These calculated values have been blurred a little, so none is exact.

Next is the La_{Sr}–Na_{Sr} center in tetragonal TiSrO3 (remark: sensitive to the host's soft mode; the perfect host can distort, which the reference lacks), where approximate hybrid DFT (HSE06) puts the E_bind for neutral defects (positive = bound) at about 3.02 eV.
The short answer is that the approximate DFT (r2SCAN) average segregation energy per defect for a Σ13(134) grain boundary in Mo with O in hole 3 and C for its roomy atom and its tight atom taken out is -0.82 eV.
Approximate DFT (r2SCAN) puts the upper-bound migration barrier for 3D percolation for migration of the vanadium interstitial in rutile SnO2 (charge state +3, unpaired electrons: 2) at about 1.75 eV.
This section concerns migration of the C interstitial in zinc blende BN (charge state +2), whose E_mig for 3D diffusion in approximate hybrid DFT (HSE06) is 1.55 eV.
The approximate DFT (r2SCAN) result for the ΔE_seg (deepest site) of the Si impurity in Co at T = 700 K is about -0.9 eV.
The approximate hybrid DFT (HSE06) value of the E_bind for neutral defects (positive = bound) for the Li_{Ga}–H_{i} center in hexagonal GaN is about 5.1 eV.
Approximate hybrid DFT (HSE06) predicts the migration barrier height along [0 1 0] for migration of the Br interstitial in ordered crystalline ZnGaInO4 (charge state -1) (remark: r2SCAN's barrier changed by -0.40 eV from the smaller supercell to the larger, so it may not be converged in the cell's size; In r2SCAN another form that isn't compact lies up to 0.2 eV below the one that the barrier counts from) to be 1.3 eV.
